# Properties predicted by machine learning (not simulated directly)

Formula & Space group & System & Functional & Remark & Result \\
\hline
Hg$_{0.1875}$Zn$_{0.8125}$S$_{0.8125}$Te$_{0.1875}$/Al$_{0.375}$Ga$_{0.625}$As$_{0.9375}$Sb$_{0.0625}$ (substrate: InP(001)) & - & - & ML-HSE06 with spin–orbit coupling & this method failed a lab check & valence band offset E$_v$(Hg$_{0.1875}$Zn$_{0.8125}$S$_{0.8125}$Te$_{0.1875}$) − E$_v$(Al$_{0.375}$Ga$_{0.625}$As$_{0.9375}$Sb$_{0.0625}$) -0.60 eV \\
CdHfLi$_2$Te$_4$ & I$\bar{4}$2m & - & ML-r2SCAN & - & κ$_L$ (avg., isotopically pure, 300 K, r2SCAN-BTE) 1.96 W/m-K \\
CdAl gate electrode on SiO$_2$ & - & - & ML-r2SCAN & a learned potential made the glass; this method failed a lab check & EWF 3.85 eV \\
face-centered cubic platinum & - & dilute solid solution of ruthenium & ML-r2SCAN & - & solution energy relative to the elemental solute -0.08 eV \\
Ca$_6$GeNi$_{18}$P$_{13}$ & Immm & - & ML-rev-vdW-DF2 & - & formation enthalpy -0.83 eV per atom \\
Lu(SeO3)F & P21/m & N on O's site & ML-r2SCAN with HSE06 band edges & further charges may be stable & donor level (+/0) above E$_v$ 1.74 eV \\
scheelite-type LiYF$_4$ (101) with an Ir (001) overlayer & - & - & ML-r2SCAN+rVV10 with HSE06 band edges & - & φ$_{Bn}$ 4.91 eV \\
body-centered cubic niobium & - & dilute solid solution of tellurium & ML-r2SCAN & - & solution energy relative to the elemental solute -0.65 eV \\
Al$_2$CaPd & Cmcm & (010) facet & ML-RPBE & - & ΔE_H (RPBE) -0.27 eV \\
BrCl$_2$Mn & C2/m & - & ML-r2SCAN+U+rVV10 and HSE06 & - & high-frequency relative permittivity 4.29 \\
K$_2$LaO$_6$Pu & Fm$\bar{3}$m & - & ML-r2SCAN+U & - & electron band mass 17.4 m_e \\
a-Si–Al–Zr–O–N (23.1 at.% Si, 12.2 at.% Al, 5.3 at.% Zr, 27.9 at.% O and 31.5 at.% N) & - & - & ML-r2SCAN+rVV10 & a learned potential made the glass & density 3.33 g/cc \\